Approximate values from a learned model for known or invented materials (not simulated directly):

ML-r2SCAN with HSE06 band edges predicts that the Ni2Si/AlGaN2 (0001) interface (remark: this method failed a lab check) has a Schottky barrier height for electrons of 1.95 eV.
ML-r2SCAN with HSE06 band edges predicts that the VSn2/β-Ga2O3 (001) interface (remark: this method failed a lab check) has a Schottky barrier height for electrons of 0.45 eV.
ML-r2SCAN with HSE06 band edges gives the YRh/c-BN (001) interface (remark: this method failed a lab check) a Schottky barrier height for electrons of 3.51 eV.
ML-r2SCAN with HSE06 band edges predicts that the TiGa3/SiGe (110) interface (remark: this method failed a lab check) has a Schottky barrier height for electrons of 0.63 eV.
ML-r2SCAN with HSE06 band edges predicts that the La2Sb/AlGaAs2 (001) interface (remark: this method failed a lab check) has a Schottky barrier height for electrons of 0.51 eV.
ML-r2SCAN with HSE06 band edges predicts that the Ta2Ni/InAlP2 (001) interface (remark: this method failed a lab check) has a Schottky barrier height for electrons of 1.09 eV.
ML-r2SCAN with HSE06 band edges gives Ni3B on Ge(111) (remark: this method failed a lab check) a Schottky barrier height for electrons of 0.62 eV.
ML-r2SCAN with HSE06 band edges gives the Ti2Pd3/Ge (110) interface (remark: this method failed a lab check) a Schottky barrier height for electrons of 0.55 eV.
ML-r2SCAN with HSE06 band edges gives the PtSn/3C-SiC (110) interface (remark: this method failed a lab check) a Schottky barrier height for electrons of 0.71 eV.
ML-r2SCAN with HSE06 band edges gives the TiPt8/β-Ga2O3 (001) interface (remark: this method failed a lab check) a Schottky barrier height for electrons of 0.66 eV.
ML-r2SCAN with HSE06 band edges gives ScB2 on diamond(001) (remark: this method failed a lab check) a Schottky barrier height for electrons of 4.09 eV.
ML-r2SCAN with HSE06 band edges predicts that the RhSn/4H-SiC (0001) interface (remark: this method failed a lab check) has a Schottky barrier height for electrons of 1.43 eV.
ML-r2SCAN with HSE06 band edges gives the Pt2Si/c-BN (001) interface (remark: this method failed a lab check) a Schottky barrier height for electrons of 3.29 eV.
ML-r2SCAN with HSE06 band edges gives the AuPb2/GaN (0001) interface (remark: this method failed a lab check) a Schottky barrier height for electrons of 0.70 eV.
ML-r2SCAN with HSE06 band edges predicts that the TiAl2/β-Ga2O3 (100) interface (remark: this method failed a lab check) has a Schottky barrier height for electrons of 0.04 eV.
ML-r2SCAN with HSE06 band edges predicts that the NbPd3/β-Ga2O3 (-201) interface (remark: this method failed a lab check) has a Schottky barrier height for electrons of 0.17 eV.
ML-r2SCAN with HSE06 band edges gives PtSi on GaN(000-1) (remark: this method failed a lab check) a Schottky barrier height for electrons of 0.70 eV.
ML-r2SCAN with HSE06 band edges predicts that ErS on 3C-SiC(110) (remark: this method failed a lab check; 4f levels left out) has a Schottky barrier height for electrons of 0.88 eV.
ML-r2SCAN with HSE06 band edges predicts that Zr2Ni on Ge(111) (remark: this method failed a lab check) has a Schottky barrier height for electrons of 0.48 eV.
ML-r2SCAN with HSE06 band edges predicts that the Zr3Au/GaP (100) interface (remark: this method failed a lab check) has a Schottky barrier height for electrons of 0.97 eV.
ML-r2SCAN with HSE06 band edges gives the ScB12/GaN (000-1) interface (remark: this method failed a lab check) a Schottky barrier height for electrons of 0.02 eV.
ML-r2SCAN with HSE06 band edges gives CoAl on ZnO(10-10) (remark: this method failed a lab check) a Schottky barrier height for electrons of -0.25 eV.
ML-r2SCAN with HSE06 band edges predicts that LaPd5 on Ga2AsSb(001) (remark: this method failed a lab check) has a Schottky barrier height for electrons of 0.12 eV.
ML-r2SCAN with HSE06 band edges gives the TiPt8/SiGe (100) interface (remark: this method failed a lab check) a Schottky barrier height for electrons of 0.79 eV.
ML-r2SCAN with HSE06 band edges predicts that the LaS/Ga2AsP (001) interface (remark: this method failed a lab check) has a Schottky barrier height for electrons of 1.18 eV.
ML-r2SCAN with HSE06 band edges gives the Pd2Ga/Si (100) interface (remark: this method failed a lab check) a Schottky barrier height for electrons of 0.61 eV.
ML-r2SCAN with HSE06 band edges gives the ZrIr3/AlGaN2 (10-10) interface (remark: this method failed a lab check) a Schottky barrier height for electrons of 2.11 eV.
ML-r2SCAN with HSE06 band edges gives the ScPd2Ga/GaN (10-10) interface (remark: this method failed a lab check) a Schottky barrier height for electrons of 0.78 eV.
ML-r2SCAN with HSE06 band edges gives the OsO2/Ge (100) interface (remark: this method failed a lab check) a Schottky barrier height for electrons of 0.47 eV.
ML-r2SCAN with HSE06 band edges predicts that the Ni3Sn4/AlGaN2 (10-10) interface (remark: this method failed a lab check) has a Schottky barrier height for electrons of 2.05 eV.
ML-r2SCAN with HSE06 band edges predicts that the PdAs2/Si (110) interface (remark: this method failed a lab check) has a Schottky barrier height for electrons of 0.60 eV.
ML-r2SCAN with HSE06 band edges gives the LaIr5/ZnO (10-10) interface (remark: this method failed a lab check) a Schottky barrier height for electrons of -0.17 eV.